These calculated values have been blurred a little, so none is exact

{"compound": "ZnS", "space_group": "F-43m", "system": "Co_i diffusion, zinc-blende, +2 charge state, unpaired electrons: 3", "method": "approximate r²SCAN", "E_mig for 3D diffusion [eV]": 0.71}
{"compound": "InP", "space_group": "F-43m", "system": "Mn_i diffusion, zinc-blende, +2 charge state, unpaired electrons: 5", "method": "approximate r²SCAN", "E_mig for 3D diffusion [eV]": 0.59}